monoclinic Ag5MgNd2Si (Cc, #9)
functional: ML-r2SCAN
CIELAB lightness L*: 79

monoclinic AgAmCl6Fr2 (P2_1/c, #14)
functional: ML-r²SCAN+rVV10 shifted to the HSE06 gap
energy at which direct absorption first reaches 10 per micrometre: 3.1 eV

Cu2AsO4 (I41/amd)
functional: ML-r2SCAN
E(lowest non-FM order) − E(FM): 3 meV per magnetic atom

Mg8Si18O41(BO3)2 (P1)
functional: ML-r²SCAN, of the electrons alone, at long wavelengths
real part of the refractive index: 1.53